A fitted model's guesses for real and hypothetical materials

With ML-r2SCAN+rVV10, we obtain for the (001) facet of lanthanum cadmium arsenide (LaCdAs₂) (I4/mmm) an electron work function of 4.84 eV.

Calculations on Li₂NaAsO₄ (Pmn2₁) with ML-r2SCAN, quasi-harmonic to first order yield an average linear CTE at 300 K (r2SCAN) of 18.0 10⁻⁶/K.

With ML-r2SCAN+rVV10 with HSE06 band edges, we obtain for the dinickel silicide (101)/rhombohedral alumina(0001) contact (remark: this method failed a lab check) an electron injection barrier of 4.69 eV.

With ML-r2SCAN+rVV10 with HSE06 band edges, we obtain for cobalt aluminide (110) in contact with yttrium fluoride (111) an electron injection barrier of 3.85 eV.